Surrogate-model predictions

| Formula | Space group | Case | Functional | Binding energy (positive if they attract) (Fermi level at the conduction band's bottom) [eV] |
|---|---|---|---|---|
| HfO2 | Pca21 | interstitial F beside C substituting for Hf | surrogate HSE06 | 0.09 |